Rough figures, taken from calculations and perturbed at random.

Entry for migration of the tungsten interstitial in GaAs (q = +2, unpaired electrons: 2) (remark: The search reached its limit of time before it had tried every likely hop, so a lower path is likelier than usual; If the spin changes on the way, to 4 unpaired electrons, the barrier in r2SCAN could be as low as 1.17 eV; If the spin changes on the way, to 4 unpaired electrons, the barrier in HSE06 could be as low as 1.24 eV): approximate DFT (r2SCAN) migration barrier (in all three dimensions) = 1.2 eV.
In the approximate DFT (r2SCAN) description of Vac_Mo-mediated Si_Mo diffusion in Mo, the activation energy of diffusion is about 4.48 eV.
The approximate HSE06 (VASP, unrelaxed) result for the shift of the electron barrier of Al for Ge in plane 1 (site 4, with 3 Ti, 2 Ge and 1 Si as neighbours) at a contact of amorphous Ti0.50(Si,Ge)0.50 on Si0.5Ge0.5, sample 9 is about 0.26 eV.
Using approximate HSE06 with spin–orbit coupling, we find that the electron barrier from the first layer into the second for the interface of In0.625Al0.25Ga0.125P with AlAs grown on GaAs(001) is -0.1 eV.
For the energy relative to the main interface site (in place of Ga, in the interior of In0.25Ga0.75As) for Fe in place of Ga or In at the interface of In0.25Ga0.75As on GaAs(001) (1.56×10¹⁴ per cm²), the approximate hybrid DFT (HSE06) value is about 0.00 eV.
For the hole barrier of trigonal GeO2(10-11) with a PdCoO2(0001) overlayer (remark: this method failed a lab check: a barrier's change between two metals on one substrate), approximate r2SCAN+rVV10 with HSE06 band edges yields 4.5 eV.
For Be in place of Al, Ga or In at the interface of In0.5Al0.5P on In0.5Ga0.5P(001) (1.55×10¹⁴ per cm²), the energy relative to the main interface site (in place of Ga, in the fourth atomic layer of In0.5Ga0.5P) expected from approximate hybrid DFT (HSE06) is about 0.01 eV.
Question: For F-43m NiMnSb(100) on Fm-3m LaTe(100), what is the work of separation in approximate r2SCAN+rVV10? Answer: about 2.06 J/m².
The approximate HSE06 with spin–orbit coupling data give the electron barrier from the first layer into the second for the interface of Ga0.625Al0.375As with In0.0625Ga0.9375As0.875P0.125 grown on AlAs(001) as -0.02 eV.
The approximate DFT (r2SCAN) result for the migration barrier (in all three dimensions) of migration of the hydrogen interstitial in Rh is 0.2 eV.
Applied to a zinc–silicon defect pair (Zn_Ga–Si_Ga) in β-Ga2O3 (C2/m), approximate hybrid DFT (HSE06) gives the transition level above valence band (+1/0) as 1.01 eV.
Within approximate r2SCAN+rVV10 with HSE06 band edges, the valence offset (film less substrate) for the Sr3As4(010)/V2O5(001) interface comes to about 2.1 eV.
For Ca5Au2 on ZnO(000-1) (remark: this method failed its lab check), the electron barrier at the approximate r2SCAN with HSE06 band edges level of theory is -0.4 eV.
Here the hole barrier from the first layer into the second for the interface of Ga0.375Al0.625As with AlP0.625As0.375 grown on AlAs(110) is given by approximate HSE06 with spin–orbit coupling as 0.3 eV.
This section concerns a tantalum–silicon defect pair (Ta_Hf–Si_Hf) in ferroelectric orthorhombic HfO2 (remark: some electrons of Si_Hf–Ta_Hf(-6) may be the host's own; Si_Hf–Ta_Hf(-6) may not be converged; some electrons of Si_Hf–Ta_Hf(-7) may be the host's own; Si_Hf–Ta_Hf(-7) may not be converged; the host may rearrange around Si_Hf–Ta_Hf(-6)), whose transition level below conduction band (-6/-7) in approximate hybrid DFT (HSE06) is about 0.20 eV.
